Machine-learning estimates, not calculations

NiSb2(010) [Pnnm]/TaO2(100) [P42/mnm]
functional: surrogate r2SCAN+rVV10
work of separation: 0.92 J/m²

Fm-3m Cu(111) on Fm-3m TaC(100)
functional: surrogate r2SCAN+rVV10
work of separation: 2.4 J/m²

NbTe4(110) [P4/mcc]/HoRh(110) [Pm-3m]
functional: surrogate r2SCAN+rVV10
work of separation: 1.82 J/m²

Cmc21 Ge2ON2(110) on Pnma SrCaSi(001)
functional: surrogate r2SCAN+rVV10
work of separation: 2.67 J/m²

V(110) [Im-3m]/Pd4Se(100) [P-421c]
functional: surrogate r2SCAN+rVV10
work of separation: 4.87 J/m²

P2/c ScNbO4(010) on Fm-3m Rb2PtCl6(100)
functional: surrogate r2SCAN+rVV10
work of separation: 0.33 J/m²

Fm-3m Co(111) on I4/mmm Rb2CaH4(001)
functional: surrogate r2SCAN+rVV10
remark: this method failed a lab check: work of separation
work of separation: 0.78 J/m²

Tl(10-11) [P63/mmc]/LaPt2(111) [Fd-3m]
functional: surrogate r2SCAN+rVV10
work of separation: 1.83 J/m²

ErMg(110) [Pm-3m]/CuAlS2(101) [I-42d]
functional: surrogate r2SCAN+rVV10
remark: this method failed a lab check: work of separation
work of separation: 2.08 J/m²

CuI(110) [F-43m]/K2S3(110) [Cmc21]
functional: surrogate r2SCAN+rVV10
work of separation: 0.37 J/m²

PtO2(010) [Pnnm]/GeO2(110) [P42/mnm]
functional: surrogate r2SCAN+rVV10
work of separation: 0.36 J/m²

Nb2Se3(10-1) [P21/m]/BaTe2(112) [I4/mcm]
functional: surrogate r2SCAN+rVV10
remark: this method failed a lab check: work of separation
work of separation: 0.61 J/m²

Pd(110) [Fm-3m]/Ru5Si3(010) [Pbam]
functional: surrogate r2SCAN+rVV10
work of separation: 4.22 J/m²

RuAl(111) [Pm-3m]/GaS(0001) [P63/mmc]
functional: surrogate r2SCAN+rVV10
remark: this method failed a lab check: work of separation
work of separation: 1.31 J/m²

P63/mmc Be(0001) on P63/mmc Lu(10-11)
functional: surrogate r2SCAN+rVV10
work of separation: 3.18 J/m²

Be(10-11) [P63/mmc]/B6P(01-12) [R-3m]
functional: surrogate r2SCAN+rVV10
remark: this method failed a lab check: work of separation
work of separation: 2.97 J/m²

TiN(001) on Ca-ended CaSnO3(010) (orthorhombic perovskite structure)
functional: surrogate r2SCAN+rVV10
remark: this method failed a lab check: a work of adhesion's change between two substrates
work of separation: 1.39 J/m²

Ti(0001) [P63/mmc]/Ta2Si(112) [I4/mcm]
functional: surrogate r2SCAN+rVV10
work of separation: 4.83 J/m²

Im-3m Ta(100) on P6/mmm ZrB2(11-20)
functional: surrogate r2SCAN+rVV10
work of separation: 4.48 J/m²

Nb2C(100) [Pnma]/InI(010) [Cmcm]
functional: surrogate r2SCAN+rVV10
remark: this method failed a lab check: work of separation
work of separation: 2.11 J/m²

Ca2Ge(001) [Pnma]/SiO2(100) [I-42d]
functional: surrogate r2SCAN+rVV10
work of separation: 3.09 J/m²

NbFeSb(100) [F-43m]/KYS2(10-14) [R-3m]
functional: surrogate r2SCAN+rVV10
work of separation: 1.51 J/m²

ScPt3(110) [Pm-3m]/AgLaOS(001) [P4/nmm]
functional: surrogate r2SCAN+rVV10
remark: this method failed a lab check: work of separation
work of separation: 2.28 J/m²

CaSO4(100) [Cmcm]/K2O(110) [Fm-3m]
functional: surrogate r2SCAN+rVV10
work of separation: 0.78 J/m²

Im-3m Ir3Ge7(110) on F-43m GaN(110)
functional: surrogate r2SCAN+rVV10
remark: this method failed a lab check: work of separation
work of separation: 1.96 J/m²

BaMg2Bi2(0001) [P-3m1]/Sb2Te3(0001) [R-3m]
functional: surrogate r2SCAN+rVV10
work of separation: 0.38 J/m²

Co2MnGa(110) [Fm-3m]/CuGaSe2(110) [I-42d]
functional: surrogate r2SCAN+rVV10
remark: this method failed a lab check: work of separation
work of separation: 1.71 J/m²

FePt(100) [P4/mmm]/PtSn(10-11) [P63/mmc]
functional: surrogate r2SCAN+rVV10
work of separation: 3.06 J/m²

TaNi2(110) [I4/mmm]/TaB(010) [Cmcm]
functional: surrogate r2SCAN+rVV10
work of separation: 5.55 J/m²

Pnnm CuSe2(010) on Pna21 CdP2(110)
functional: surrogate r2SCAN+rVV10
remark: this method failed a lab check: work of separation
work of separation: 0.62 J/m²

TaB(111) [Cmcm]/AgScO2(01-12) [R-3m]
functional: surrogate r2SCAN+rVV10
remark: this method failed a lab check: work of separation
work of separation: 2.05 J/m²

Pm-3m ThTe(110) on Pm-3m YMg(110)
functional: surrogate r2SCAN+rVV10
work of separation: 1.83 J/m²